orthorhombic CCdCuO₄ in Pbca, (010) slab, from the bulk band edges by ML-r2SCAN -> E_vac − E_VBM 6.41 eV
orthorhombic Cr₃F₃₀Mn₂Ti₅ in Ama2, (001) slab, from the bulk band edges by ML-r2SCAN+U -> E_vac − E_VBM 6.45 eV
orthorhombic BiO₆SbSr₂ in Cmcm, (221) slab, from the bulk band edges by ML-r2SCAN -> E_vac − E_VBM 5.37 eV
rhombohedral KS₆U₂ in R32, (022̄1) slab, from the bulk band edges by ML-HSE06 -> E_vac − E_VBM 6.06 eV
ScC3N5 in Imm2, (100) surface, from the bulk band edges by ML-r2SCAN+rVV10 -> E_vac − E_VBM 6.25 eV
monoclinic Np₂PuRb₂Se₆ in C2/m, (310) slab, from the bulk band edges by ML-HSE06 -> E_vac − E_VBM 4.55 eV
orthorhombic BaGe₂N₅P in P2₁2₁2₁, (100) slab, from the bulk band edges by ML-r2SCAN -> E_vac − E_VBM 5.16 eV
monoclinic NdVO₄ (neodymium vanadate) in P2₁/c, (001) slab, from the bulk band edges by ML-HSE06 (remark: 4f levels left out) -> E_vac − E_VBM 8.75 eV
SrTaInO5 in I4/m, (121) surface, from the bulk band edges by ML-HSE06 -> E_vac − E_VBM 7.60 eV
rhombohedral Ba₂SSe in R3̄m, (213̄4) slab, from the bulk band edges by ML-r2SCAN+rVV10 -> E_vac − E_VBM 4.64 eV
monoclinic BrCaN₃ in P2₁/m, (011) slab, from the bulk band edges by ML-r2SCAN -> E_vac − E_VBM 7.02 eV
NiW4S8 in P63mc, (10-10) surface, from the bulk band edges by ML-r2SCAN+rVV10 -> E_vac − E_VBM 5.00 eV
triclinic C₇H₉F₄Y₂NO in P1̄, (001) slab, from the bulk band edges by ML-HSE06 -> E_vac − E_VBM 6.74 eV
NiRuF6 in P-1, (1-11) surface, from the bulk band edges by ML-r2SCAN -> E_vac − E_VBM 7.19 eV
Mg5Be2In3AgS12 in Imm2, (010) surface, from the bulk band edges by ML-r2SCAN -> E_vac − E_VBM 5.88 eV
BaS in F-43m, (331) surface, from the bulk band edges by ML-r2SCAN -> E_vac − E_VBM 4.54 eV